Crystal, Symmetry, Case, Method, Remark, Result
monoclinic PrV2SiTc2Ni2Pd, "P2/m, monoclinic", -, ML-r²SCAN, 4f moments left out, absolute spin polarisation at the Fermi level 0.6 %
tetragonal Ba2CrTaO6, "I4/mmm, tetragonal", absolute temperature 300 K, ML-r²SCAN+U, -, phonon frequency below which 50% of the heat is carried 71.4 1/cm